Estimates, from a fitted model

# ML-estimated formation enthalpy per atom [eV/atom]; ML-estimated total thermal conductivity [W/(cm K)]
La3O9Os2 = -2.61 0.0248
BiO0.19Te0.81I = -0.39 0.0055
ScBr3 = -1.99 0.0170
cupric selenate = -0.82 0.0310
monoclinic Cd2O4S [P2/c, no. 13] = -1.47 0.0215
CoGa2 = -0.26 0.348
BCe = -0.49 0.173
TlCoO3 = -1.06 0.052
Sm1.6Nd0.4O3 = -3.77 0.0200
As2Cd2S7 = -0.31 0.0124
GST427 = -0.19 0.0083
tetragonal Ca2Cd [I4/mmm, no. 139] = -0.25 0.52
IrK2O3 = -1.37 0.0255
orthorhombic CuGa2Sc [Cmcm, no. 63] = -0.53 0.379
Sr0.97Ba0.03As2O6 = -2.05 0.067
Ge4Se17 = -0.16 0.0142